Surrogate-model predictions

m-HfO2, fluorine–cadmium complex (F_O–Cd_Hf) by estimated HSE06 (remark: shallow levels aren't counted) → transition level above valence band (0/-1) 0.88 eV